Machine-learning estimates, not calculations

estimated r2SCAN+rVV10 gives a film of TiSe (10-10) [P63/mmc] on TiB (101) [Pnma] an ideal work of separation of 2.41 J/m2.